Machine-learning estimates for possibly hypothetical materials (not calculations):

ML-DFT (PBEsol) run on FeIrC3Se [P21, monoclinic] finished: bulk modulus = 123 GPa
ML-G0W0 with spin-orbit coupling run on Sr2AgSb [Fm-3m, cubic] finished: predicted band gap = 0.36 eV